A fitted model's guesses for materials that may not exist

[ML-DFT-r2SCAN] Ta5Ga8Fe5Co12 in P-42m: bulk resistivity at room temperature = 34.2 μΩ·cm
[ML-DFT-PBEsol] Lu5CN4 in I4/mmm: bulk resistivity at room temperature = 28.8 μΩ·cm
[ML-PBEsol + spin-orbit coupling] PtIn2 in #140: bulk resistivity at room temperature = 13.3 μΩ·cm
[ML-DFT-r2SCAN] AuIn4Zn4Al12Y15 in #5: bulk resistivity at room temperature = 97 μΩ·cm
[ML-DFT-r2SCAN] Ti5SiN3 in #193: bulk resistivity at room temperature = 56 μΩ·cm
[ML-DFT-r2SCAN] Ru6Ta5Hf in #65: bulk resistivity at room temperature = 54 μΩ·cm
[ML-DFT-r2SCAN] CaMgZr3AgPt2 in P-1: bulk resistivity at room temperature = 74 μΩ·cm
[ML-DFT-PBEsol] Pd2ScSb in #149: bulk resistivity at room temperature = 70 μΩ·cm
[ML-PBEsol + spin-orbit coupling] LaCoSi in P213: bulk resistivity at room temperature = 98 μΩ·cm
[ML-DFT-r2SCAN] Zn2Ag10Y in #69: bulk resistivity at room temperature = 13.4 μΩ·cm
[ML-DFT-r2SCAN] LuMgSn2 in Fm-3m: bulk resistivity at room temperature = 19.6 μΩ·cm
[ML-DFT-r2SCAN] ErSc4B in P6/mmm: bulk resistivity at room temperature = 99 μΩ·cm